Properties predicted by machine learning.

1. In<sub>22</sub>ZnGeO<sub>32</sub>(111) slab (P-42m, No. 111): ML-DFT-PBEsol surface energy per unit area 0.6 J m-2
2. Fm-3m K2SnCl6(100) on P2/c MgWO4(010): ML-r²SCAN+rVV10 with HSE06 band edges valence-band offset (film minus the substrate) 0.2 eV
3. ZnLi<sub>2</sub>SeS (P3m1, No. 156): ML-r²SCAN+rVV10 formation energy -1.2 eV/atom
4. Sn<sub>2</sub>Os(110) slab (Fm-3m, No. 225): an ML model of the study of adsorption in HSE06 (starting from r²SCAN's structures) HSE06 adsorption energy of CO -2.1 eV
5. Fe<sub>2</sub>BiP<sub>3</sub>O<sub>12</sub> (C2/c, No. 15): ML-r²SCAN+U effective mass of holes 5 m_e
6. interface of Zn<sub>0.6875</sub>Cd<sub>0.3125</sub>Se with In<sub>0.8125</sub>Al<sub>0.1875</sub>As<sub>0.25</sub>P<sub>0.75</sub> on GaSb(001): ML-HSE06 with spin–orbit coupling (remark: this method failed a lab check) conduction-band offset (second layer minus the first layer) 0.0 eV
7. amorphous Ga<sub>24</sub>Ge<sub>20</sub>Te<sub>56</sub>: ML-DFT-HSE06 (remark: a learned potential made the glass) estimated electronic band gap ignoring tail states 1.5 eV
8. Li3SeF (Pm-3m): ML-DFT-HSE06 high-frequency dielectric constant 3.8
9. PtCuSe<sub>4</sub> (P2/m, No. 10): ML-DFT-r2SCAN estimated bandgap 0.0 eV
10. AuCu<sub>3</sub>Sr<sub>4</sub>(110) slab (Pmm2, No. 25): an ML model of the study of adsorption in HSE06+D4 (starting from r²SCAN's structures) adsorption energy ΔE_H calculated with HSE06+D4 -0.6 eV
11. SnIrNb<sub>6</sub>(321) slab (Pm-3, No. 200): ML-DFT-r2SCAN electron work function 3.9 eV
12. C<sub>7</sub>H<sub>16</sub>INO<sub>4</sub> (C222<sub>1</sub>, No. 20): ML-r²SCAN+rVV10 effective mass of holes 10 m_e
13. ZrPt<sub>2</sub>O<sub>6</sub> (P-31m, No. 162): ML-DFT-r2SCAN Tr(κ<sub>L</sub>)/3 of the isotopically pure material at room temperature (BTE, r2SCAN functional) 27 W m-1 K-1
14. SrZr2O5 (Pnma), (010) surface, from the bulk band edges: ML-DFT-HSE06 VBM depth below vacuum 6.8 eV
15. amorphous Ge<sub>21</sub>Te<sub>74</sub>Si<sub>5</sub>: ML-r²SCAN+rVV10 (remark: a learned potential made the glass) Young's modulus E 20 GPa
16. Mg<sub>5</sub>SrTe<sub>6</sub> (C2/m, No. 12): ML-DFT-r2SCAN effective mass of holes 0.6 m_e